Surrogate-model predictions

According to ML-r²SCAN+rVV10, Cu(001) on Ti5Si3(10−10) (Mn5Si3 structure) (remark: this method has passed no lab check, and failed one on pairs that react) has a work of separation of 3.77 J/m². According to ML-r²SCAN+rVV10, a film of bcc Cs(100) on cubic BaMoO3(100) has a work of separation of 0.87 J/m². According to ML-r²SCAN+rVV10, a film of cubic antiperovskite Sr3BiN(100) on orthorhombic Rh2O3(100) has a work of separation of 1.89 J/m². According to ML-r²SCAN+rVV10, a film of body-centered cubic W(110) on rhombohedral Bi2GeTe4(0001) (remark: this method failed a lab check: work of separation) has a work of separation of 1.9 J/m². At the ML-r²SCAN+rVV10 level, a film of cubic ScPt(110) on CsCl-type HoMg(110) shows a work of separation of 2.39 J/m². According to ML-r²SCAN+rVV10, Fm-3m Ag(111) on I-42m Cu2CdSiTe4(110) (remark: this method failed a lab check: work of separation) has a work of separation of 0.84 J/m². At the ML-r²SCAN+rVV10 level, a film of trigonal Ta2C(01-11) on rhombohedral RbHoSe2(11-20) (remark: this method failed a lab check: work of separation) shows a work of separation of 1.39 J/m². At the ML-r²SCAN+rVV10 level, a film of face-centered cubic Al(100) on rhombohedral La4Ti3O12(0001) (remark: this method failed a lab check: work of separation) shows a work of separation of 0.85 J/m². According to ML-r²SCAN+rVV10, Ru(0001) on B-ended AlB2(0001) (aluminium diboride structure) (remark: this method has passed no lab check, and failed one on pairs that react) has a work of separation of 4.25 J/m². According to ML-r²SCAN+rVV10, a film of orthorhombic Pd7Se4(110) on rhombohedral double perovskite Ba2BiSbO6(10-11) (remark: this method failed a lab check: work of separation) has a work of separation of 0.96 J/m². According to ML-r²SCAN+rVV10, a film of hexagonal Ru(0001) on cubic TiNiSn(110) (remark: this method failed a lab check: work of separation) has a work of separation of 4.3 J/m². According to ML-r²SCAN+rVV10, Fm-3m TaN(100) on I-42m Cu2CdSnS4(001) (remark: this method failed a lab check: work of separation) has a work of separation of 1.09 J/m². According to ML-r²SCAN+rVV10, P21/m Ir4Si5(001) on P4/mcc NbTe4(111) has a work of separation of 1.42 J/m². According to ML-r²SCAN+rVV10, a film of hexagonal Ti2InN(0001) on cubic AlAs(110) (remark: this method failed a lab check: work of separation) has a work of separation of 2.79 J/m². At the ML-r²SCAN+rVV10 level, a film of rhombohedral NiS(11-20) on cubic Laves phase YRh2(100) shows a work of separation of 3.35 J/m². At the ML-r²SCAN+rVV10 level, a film of hexagonal Ti2AlC(0001) on rhombohedral MgCN2(11-20) (remark: this method failed a lab check: work of separation) shows a work of separation of 2.16 J/m². At the ML-r²SCAN+rVV10 level, a film of MAX-phase Zr2InN(10-10) on calcium ferrite-type SrIn2O4(101) (remark: this method failed a lab check: work of separation) shows a work of separation of 2.42 J/m². According to ML-r²SCAN+rVV10, C2/m Hf2Te(100) on Fd-3m PrPt2(100) has a work of separation of 2.34 J/m². According to ML-r²SCAN+rVV10, a film of CsCl-type YAg(110) on orthorhombic Zr2Se(100) has a work of separation of 1.77 J/m². According to ML-r²SCAN+rVV10, a film of tetragonal NbPd3(101) on orthorhombic Sr2SnS4(100) (remark: this method failed a lab check: work of separation) has a work of separation of 1.6 J/m². At the ML-r²SCAN+rVV10 level, a film of trigonal Cs2PtC2(10-10) on loellingite FeAs2(010) shows a work of separation of 0.48 J/m². At the ML-r²SCAN+rVV10 level, a film of hexagonal YSi2(11-20) on B1 MgO(100) (remark: this method failed a lab check: work of separation) shows a work of separation of 0.53 J/m². According to ML-r²SCAN+rVV10, a film of cubic FeCo(110) on monoclinic CuAl(10-1) has a work of separation of 3.35 J/m². According to ML-r²SCAN+rVV10, a film of γ-Ni(100) on orthorhombic YSi(010) has a work of separation of 2.78 J/m².